Output of a DFT surrogate

ML-r2SCAN+U run on monoclinic Cu₂FeCrTe₄ (space group #14) finished: mean phonon frequency = 131 cm-1
ML-DFT (r2SCAN) run on Be2Si2As3N (space group C2) finished: largest shear d = 3.04 pC/N